Estimated by a model fitted to DFT

Task: estimate the ML-HSE06 result for a Ba-for-Hf substitution neighboring the O self-interstitial (Ba_Hf–Oᵢ) in monoclinic HfO₂ (space group P2₁/c, monoclinic).
Answer: E_bind for EF at midgap (energy released on pairing) 0.25 eV

Q: What does ML-HSE06 give for a Cl-for-Si substitution neighboring a P-for-C substitution (Cl_Si–P_C) in 4H-CSi?
A: The E_bind for (Cl_Si–P_C) (q = +2) from Cl_Si (q = +1) + P_C (q = +1) (energy released on pairing) is 0.51 eV.

Task: estimate the ML-r2SCAN result for interstitial Zn (Znᵢ) diffusion in tetragonal O₂Zr (neutral charge state).
Answer: migration barrier 1.31 eV